Surrogate-model predictions for possibly hypothetical materials.

1. yttrium hafnium oxynitride glass (Y0.53Hf0.47O0.85N0.59): ML-r²SCAN+rVV10 (remark: a learned potential made the glass) Young's modulus of elasticity 126 GPa
2. Zr0.73Lu0.21Si0.06O1.9 glass: ML-r²SCAN+rVV10 (remark: a learned potential made the glass) Young's modulus of elasticity 131 GPa
3. hafnium aluminum barium oxynitride glass (Hf0.48Al0.34Ba0.18O1.023N0.418): ML-r²SCAN+rVV10 (remark: a learned potential made the glass) Young's modulus of elasticity 112 GPa
4. Se0.5Ge0.33S0.17 glass: ML-r²SCAN+rVV10 (remark: a learned potential made the glass) Young's modulus of elasticity 16 GPa
5. titanium silicon yttrium oxynitride glass (Ti0.4Si0.34Y0.26O1.407N0.309): ML-r²SCAN+rVV10 (remark: a learned potential made the glass) Young's modulus of elasticity 117 GPa
6. Ta0.6B0.4O2.1 glass: ML-r²SCAN+rVV10 (remark: a learned potential made the glass) Young's modulus of elasticity 74 GPa
7. barium yttrium oxynitride glass (Ba0.75Y0.25O0.995N0.087): ML-r²SCAN+rVV10 (remark: a learned potential made the glass) Young's modulus of elasticity 45 GPa
8. glassy Ti0.69Sc0.22Ir0.09: ML-DFT (r2SCAN) (remark: a learned potential made the glass; the modulus is about 15% above a fully relaxed glass's) Young's modulus of elasticity 81 GPa
9. amorphous Fe72B18W10: ML-DFT (r2SCAN) (remark: a learned potential made the glass; the modulus is about 15% above a fully relaxed glass's) Young's modulus of elasticity 177 GPa
10. amorphous As65La35 oxynitride with 9% N: ML-r²SCAN+rVV10 (remark: a learned potential made the glass) Young's modulus of elasticity 60 GPa
11. Te0.95Si0.05 glass: ML-r²SCAN+rVV10 (remark: a learned potential made the glass) Young's modulus of elasticity 19 GPa
12. Te0.43S0.43Ta0.14 glass: ML-r²SCAN+rVV10 (remark: a learned potential made the glass) Young's modulus of elasticity 22 GPa